Properties predicted by machine learning for real and hypothetical materials (not first-principles results).

LaMn2Ni4Pd2 [C2/m], (511) surface / ML-r2SCAN meta-GGA / E_vac − EF: 3.82 eV
Ca23PdHf4O32 [Cmmm] / ML-HSE06 hybrid DFT / estimated bandgap energy: 3.06 eV
Na₄CSN₂ [I4̄2m, tetragonal] / ML-r2SCAN meta-GGA (remark: without LO-TO splitting) / maximum zone-center phonon frequency (no LO-TO splitting): 2110 cm-1
BiLu₀.₂₅In₀.₇₅O₃/LaScO₃ interface on a (001) SrTiO₃ substrate / an ML model of a dielectric-dependent hybrid + spin-orbit coupling (remark: this method failed a lab check) / conduction band offset Ec(second layer) − Ec(first layer): 1.68 eV
copper cobaltite [Fd3̄m, cubic], (100) face / ML-RPBE / O adsorption energy (RPBE): 2.31 eV
Pd₃Sb₂As [Cmc2₁, orthorhombic] / ML-r2SCAN meta-GGA / estimated bandgap energy: 0.00 eV
P63mc BeO(11-20) on Pnma CsPbBr3(010) / ML-r²SCAN+rVV10 with HSE06 band edges / valence band offset Ev(film) − Ev(substrate): -2.91 eV
a-S₅₆Se₂₂As₁₅Sb₇ / ML-HSE06 hybrid DFT (remark: a learned potential made the glass) / estimated Eg (without band tails): 2.31 eV
amorphous Al0.7Y0.3O0.91N0.39 on InP / ML-r²SCAN with hybrid band edges (remark: a learned potential made the glass; this method failed a lab check) / conduction band offset Ec(insulator) − Ec(semiconductor): 2.32 eV
CaAl2Si2O8 [P-1], Li on Ca's site / ML-r²SCAN with HSE06 band edges (remark: further charges may be stable) / (0/-) thermodynamic transition level above the valence band edge: 1.76 eV
In₅AgSe₈ [C2, monoclinic] / ML-r2SCAN meta-GGA / mh*: 0.92 m_e
ordered AlAs₀.₇₅P₀.₂₅ [Pmm2, orthorhombic], calculated at 300 K / ML-r²SCAN+rVV10 / isotopically pure lattice thermal conductivity: 56 W m⁻¹ K⁻¹
Ga₀.₅In₀.₅P/GaP interface on a (001) GaAs substrate / ML-HSE06 + spin-orbit coupling (remark: this method failed a lab check) / conduction band offset Ec(second layer) − Ec(first layer): -0.16 eV
dialuminum trisulfide [P1̄, triclinic], native Al interstitial / ML-r²SCAN with HSE06 band edges (remark: further charges may be stable) / (+/0) thermodynamic transition level above the valence band edge: 2.93 eV
MnZrB₂O₆ [R3̄, rhombohedral] / ML-r²SCAN+U and HSE06 / static relative permittivity: 13.3
Hf₂Y₂O₅S₂ [I4/mmm, tetragonal] / ML-r2SCAN meta-GGA (remark: without LO-TO splitting) / maximum zone-center phonon frequency (no LO-TO splitting): 873 cm-1